## Sr4PtZr3O12 (P-1, no. 2)
ML-r2SCAN results
Poisson ratio: 0.290

## Ir3O5 (Pmmm, no. 47)
ML-r2SCAN results
Poisson ratio: 0.341

## Hf2CrAl3 (P6_3/mmc, no. 194)
ML-r2SCAN results
Poisson ratio: 0.180

## Zn3Au4Al (P4/mmm, no. 123)
ML-r2SCAN results
Poisson ratio: 0.418

## CaCrB3O7 (Cmme, no. 67)
ML-r2SCAN+U results
Poisson ratio: 0.235

## YScAuIn (F-43m, no. 216)
ML-r2SCAN results
Poisson ratio: 0.346

## NbInGa2 (P4/mmm, no. 123)
ML-r2SCAN results
Poisson ratio: 0.300

## Al2ZnIr3 (Cm, no. 8)
ML-r2SCAN results
Poisson ratio: 0.280